Estimated by a model fitted to DFT

zinc-blende GaP (space group F-43m), La_Ga substitutional defect next to F at an interstitial site by ML-predicted HSE06 → Fermi-level-dependent binding energy at the valence band's top 0.46 eV
HfZrO4 (space group Pc), magnesium replacing a zirconium atom next to nitrogen in place of one oxygen atom, an ordered alloy by ML-estimated HSE06 (remark: shallow levels aren't counted) → transition level above valence band (+1/0) 2.3 eV
zircon, ZrSiO4, Y at a site normally held by Zr and As on the O sublattice side by side by ML-HSE06 → binding energy (positive if they attract) (between neutral defects) 2.84 eV
monoclinic HfO2, nearest-neighbor pair of Ni at a Hf site and Li substituting for Hf by estimated HSE06 → binding energy (positive if they attract) (Li_Hf(-1) + Ni_Hf(-2) → Li_Hf–Ni_Hf(-3)) 0.67 eV
beta-Si3N4 (space group P63/m), Be on Si's site next to Zn on Si's site by surrogate HSE06 → binding energy at E_F = mid-gap -2.01 eV
diamond-cubic Ge (space group Fd-3m), complex of Bi on the Ge sublattice and the Te-on-Ge substitution at nearest-neighbour separation by ML-HSE06 (remark: shallow levels aren't counted) → +3/+1 transition level relative to the CBM (downward) 0.51 eV
bulk hexagonal BN, Ag on B's site next to Ga on B's site by ML-estimated HSE06 → binding energy (positive if they attract) (Ag_B(-1) + Ga_B(0) → Ag_B–Ga_B(-1)) 0.42 eV
zinc-blende AlAs (space group F-43m), first-neighbour pair formed by the Mo_Al substitutional defect and Li at a site normally held by Al by ML-predicted HSE06 → binding energy (positive if they attract) (Li_Al(-1) + Mo_Al(+1) → Li_Al–Mo_Al(0)) 1.05 eV